Estimated by a model fitted to DFT

We ran estimated HSE06 on the (F_O–C_O) defect complex in theta-aluminium oxide (space group C2/m) (remark: shallow levels aren't counted) and found that its transition level ε(5+/4+) measured down from the CBM is 5.7 eV. We ran ML-predicted HSE06 on the (O_C–Ge_C) defect complex in 4H-carborundum (space group P6₃mc) and found that its pairing energy (energy released on pairing) for (Ge_C–O_C)⁰ formed from Ge_C⁰ + O_C⁰ is 0.92 eV. We ran surrogate HSE06 on the (Nb_Zr–Cl_O) defect complex in monoclinic zirconium oxide (space group P2₁/c) and found that its pairing energy (energy released on pairing) for (Cl_O–Nb_Zr)⁴⁺ formed from Cl_O³⁺ + Nb_Zr¹⁺ is -0.42 eV.